| formula | symmetry | functional | result |
|---|---|---|---|
| Sn₂H₅N₄Cl | P2₁, #4 | ML-r2SCAN+rVV10 shifted to the HSE06 gap | long-wavelength refractive index 1.98 |
| olivine-type calcium thiosilicate | - | ML-r2SCAN+rVV10 | V/N 24.3 A^3/atom |